Estimated by a model fitted to DFT

{"formula": "4H-SiC", "sg": "P63mc", "case": "Au on Si's site next to Be on Si's site", "xc": "ML-estimated DFT-HSE06", "remark": "shallow levels aren't counted", "transition level ε(1−/2−) measured down from the CBM [eV]": 1.87}
{"formula": "monoclinic hafnium oxide", "case": "P_Hf–Kᵢ", "xc": "estimated DFT-HSE06", "remark": "shallow levels aren't counted", "transition level ε(2+/0) measured from the VBM [eV]": 3.81}
{"formula": "wurtzite aluminum nitride", "case": "La_Al–Beᵢ", "xc": "estimated DFT-HSE06", "remark": "shallow levels aren't counted", "transition level ε(2+/0) measured down from the CBM [eV]": 1.67}
{"formula": "germanium (Ge)", "sg": "Fd3̄m", "case": "interstitial W (Wᵢ) diffusion, diamond-cubic, +2 charge state", "xc": "ML-predicted DFT-HSE06", "migration barrier [eV]": 1.24}
{"formula": "ZB gallium arsenide", "case": "Na_Ga–S_As", "xc": "ML-predicted DFT-HSE06", "E_bind (Fermi energy at the valence band edge, positive means attraction) [eV]": 0.92}
{"formula": "β-Si3N4", "sg": "P63/m", "case": "Al on Si's site next to La on Si's site", "xc": "estimated DFT-HSE06", "remark": "shallow levels aren't counted", "transition level ε(1−/2−) measured from the VBM [eV]": 2.11}
{"formula": "bixbyite indium oxide", "sg": "Ia3̄", "case": "Zr_In–Mnᵢ", "xc": "surrogate DFT-HSE06", "E_bind (neutral pair from neutral constituents, positive means attraction) [eV]": 0.05}
{"formula": "β-Ga2O3", "sg": "C2/m", "case": "Ca on Ga's site next to P on O's site", "xc": "estimated DFT-HSE06", "E_bind (Ca_Ga¹⁻ + P_O¹⁻ -> (Ca_Ga–P_O)²⁻, positive means attraction) [eV]": -0.87}
{"formula": "θ-Al2O3", "sg": "C2/m", "case": "Cl on O's site next to Hf on Al's site", "xc": "ML-estimated DFT-HSE06", "E_bind (neutral pair from neutral constituents, positive means attraction) [eV]": 1.96}
{"formula": "IGZO (InGaZnO₄)", "sg": "P2/m", "case": "La_In–S_O, chemically ordered alloy", "xc": "surrogate DFT-HSE06", "E_bind (Fermi energy at the conduction band edge, positive means attraction) [eV]": -0.06}
{"formula": "diamond cubic Si", "sg": "Fd-3m", "case": "interstitial F next to interstitial Mn", "xc": "ML-DFT-HSE06", "E_bind (Fᵢ¹⁻ + Mnᵢ¹⁺ -> (Fᵢ–Mnᵢ)⁰, positive means attraction) [eV]": 1.3}
{"formula": "zinc oxide (ZnO)", "sg": "P6₃mc", "case": "interstitial Ag (Agᵢ) diffusion, wurtzite, +2 charge state", "xc": "surrogate DFT-r2SCAN", "migration barrier [eV]": 0.55}
{"formula": "wurtzite GaN", "sg": "P63mc", "case": "Be on Ga's site next to La on Ga's site", "xc": "surrogate DFT-HSE06", "E_bind (neutral pair from neutral constituents, positive means attraction) [eV]": 0.86}
{"formula": "zinc-blende InP", "sg": "F-43m", "case": "Sc on In's site next to Si on In's site", "xc": "surrogate DFT-HSE06", "E_bind (Fermi energy at mid-gap, positive means attraction) [eV]": -0.01}
{"formula": "hexagonal lanthanum oxide", "sg": "P3̄m1", "case": "Al_La–Br_O", "xc": "ML-estimated DFT-HSE06", "remark": "shallow levels aren't counted", "transition level ε(1+/1−) measured from the VBM [eV]": 4.67}
{"formula": "rutile tin dioxide", "sg": "P4₂/mnm", "case": "Be_Sn–Mg_Sn", "xc": "surrogate DFT-HSE06", "remark": "shallow levels aren't counted", "transition level ε(1−/2−) measured from the VBM [eV]": 1.59}